Neural-network predictions for real and hypothetical materials:

At the ML-r²SCAN+rVV10 with HSE06 band edges level, a tetragonal InGaP2(001) [zincblende (100)]/orthorhombic K2S3(010) stack shows a hole barrier from InGaP2 into K2S3 of 0.8 eV.
According to ML-r²SCAN+rVV10 with HSE06 band edges, Pbam PbZrO3(100) on P-4m2 CdZnTe2(100) [zincblende (110)] has a hole barrier from PbZrO3 into CdZnTe2 of -0.8 eV.
According to ML-r²SCAN+rVV10 with HSE06 band edges, a monoclinic Nb2O5(001)/hexagonal ZnO(10-10) stack has a hole barrier from Nb2O5 into ZnO of -1.1 eV.
At the ML-r²SCAN+rVV10 with HSE06 band edges level, a rhombohedral RbTmO2(0001)/rhombohedral Ca2PI(0001) stack (remark: 4f levels left out) shows a hole barrier from RbTmO2 into Ca2PI of 1.1 eV.
At the ML-r²SCAN+rVV10 with HSE06 band edges level, a rhombohedral ZnSnF6(01-12)/tetragonal SnO2(100) stack shows a hole barrier from ZnSnF6 into SnO2 of -1.4 eV.
At the ML-r²SCAN+rVV10 with HSE06 band edges level, R-3m SmSI(0001) on Immm Sr2PdO3(001) (remark: 4f levels left out) shows a hole barrier from SmSI into Sr2PdO3 of -1.8 eV.
At the ML-r²SCAN+rVV10 with HSE06 band edges level, an orthorhombic SrGd2O4(001)/cubic CdSe(110) stack, coincidence cell 2 (remark: 4f levels left out) shows a hole barrier from SrGd2O4 into CdSe of -0.9 eV.
At the ML-r²SCAN+rVV10 with HSE06 band edges level, a cubic MgAl2O4(111)/orthorhombic Rb2S3(110) stack shows a hole barrier from MgAl2O4 into Rb2S3 of -2.2 eV.
According to ML-r²SCAN+rVV10 with HSE06 band edges, Fm-3m LiBr(100) on 4H SiC(11-20) has a hole barrier from LiBr into SiC of -2.1 eV.
At the ML-r²SCAN+rVV10 with HSE06 band edges level, I-42d AgInSe2(110) on Pca21 ZrO2(210) shows a hole barrier from AgInSe2 into ZrO2 of 2.6 eV.
According to ML-r²SCAN+rVV10 with HSE06 band edges, P4/nmm PrOI(001) on P63mc CdS(11-20) (remark: 4f levels left out) has a hole barrier from PrOI into CdS of -0.4 eV.
According to ML-r²SCAN+rVV10 with HSE06 band edges, an orthorhombic PtGeSe(010)/tetragonal AlInP2(100) [zincblende (110)] stack has a hole barrier from PtGeSe into AlInP2 of 0.3 eV.